| Compound | Space group | System | Functional | Result |
|---|---|---|---|---|
| YV4Zn2Ag2Rh24 | P-3m1 | - | ML-DFT (r2SCAN) | theoretical density 11 g/cm^3 |
| KNiTaO4 | R-3 | - | ML-r2SCAN+U | phonon contribution to the Helmholtz free energy (T = 600 K) -69 meV/atom |
| K3NaMo3Se5 (potassium sodium molybdenum selenide) | P-1 | - | ML-hybrid DFT (HSE06) | estimated min. direct gap 1.8 eV |
| Ir2VSi (iridium vanadium silicide) | P4/mmm | - | ML-DFT (r2SCAN) | N(E_F) 0.31 per eV per atom |
| Cr2Te3 (chromium telluride) | P-1 | - | ML-DFT (r2SCAN) | rms electron group velocity at E_F 3.0 ×10⁵ m/s |
| FeRh2O4 (iron rhodium oxide) | Fd-3m | - | ML-DFT (r2SCAN) | average phonon frequency 374 cm^-1 |
| Eu2Os5O15 (europium osmium oxide) | P1 | - | ML-DFT (r2SCAN) | absorptive part of the interband relative permittivity at 2 eV 4.6 |
| Sr3Ti4Si2C3Se6O15 | P212121 | at 300 K | ML-DFT (r2SCAN) | phonon thermal diffusivity 0.5 mm²/s |
| Ta2IrCoGa intermetallic | Pmc21 | - | ML-DFT (r2SCAN) | magnitude of the spin polarization at the Fermi level 0 % |
| Sc6P5S | C2/m | - | ML-DFT (r2SCAN) | shear wave velocity 4.7 km s⁻¹ |
| La2Pd3PtIn2 | P3m1 | - | ML-DFT (r2SCAN) | transverse contraction ratio 0.34 |
| CsRbTlBi | Imm2 | - | ML-r2SCAN+rVV10 | minimal lattice thermal conductivity (k_min) 0.20 W m⁻¹ K⁻¹ |